Estimates from a network trained on simulations for materials that may not exist (not first-principles results).

With ML-r²SCAN, we obtain for a Zr$_{3}$W gate electrode on a-HfO$_{2}$, with 7 interfacial O atoms per nm² (remark: a learned potential made the glass; this method failed a lab check) an effective work function of 3.47 eV.
With ML-r²SCAN, we obtain for an InMg gate electrode on a-Al$_{2}$O$_{3}$ (remark: a learned potential made the glass; this method failed a lab check) an effective work function of 3.47 eV.
Calculations on a Pb$_{3}$Ti gate electrode on a-ZrO$_{2}$, with 2 interfacial O atoms per nm² with ML-r²SCAN (remark: a learned potential made the glass; this method failed a lab check) yield an effective work function of 3.90 eV.
Calculations on a crystalline Ni$_{3}$Ti gate electrode on a-HfSiO$_{4}$ with ML-r²SCAN (remark: a learned potential made the glass; this method failed a lab check) yield an effective work function of 4.36 eV.
With ML-r²SCAN, we obtain for a crystalline Pd$_{3}$Zr gate electrode on a-ZrO$_{2}$, with 4.5 interfacial O atoms per nm² (remark: a learned potential made the glass; this method failed a lab check) an effective work function of 4.31 eV.
With ML-r²SCAN, we obtain for a largely disordered SbTa gate electrode on a-HfO$_{2}$, with 2 interfacial O atoms per nm² (remark: a learned potential made the glass; this method failed a lab check) an effective work function of 4.48 eV.
Calculations on an AuPt gate electrode on a-Al$_{2}$O$_{3}$, with 7 interfacial O atoms per nm² with ML-r²SCAN (remark: a learned potential made the glass; this method failed a lab check) yield an effective work function of 6.49 eV.
With ML-r²SCAN, we obtain for a Rh$_{3}$Ru gate electrode on a-Al$_{2}$O$_{3}$ (remark: a learned potential made the glass; this method failed a lab check) an effective work function of 4.75 eV.
With ML-r²SCAN, we obtain for a crystalline Al$_{3}$Ta gate electrode on a-ZrO$_{2}$ (remark: a learned potential made the glass; this method failed a lab check) an effective work function of 3.67 eV.
With ML-r²SCAN, we obtain for crystalline W3ZrC4 on amorphous ZrO2 with 4.5 O/nm² between them (remark: a learned potential made the glass; this method failed a lab check) an effective work function of 3.96 eV.
With ML-r²SCAN, we obtain for Hf3Y on amorphous ZrO2 with 7 O/nm² between them (remark: a learned potential made the glass; this method failed a lab check) an effective work function of 3.51 eV.
With ML-r²SCAN, we obtain for a Ni$_{3}$Sb gate electrode on a-SiO$_{2}$ (remark: a learned potential made the glass; this method failed a lab check) an effective work function of 4.38 eV.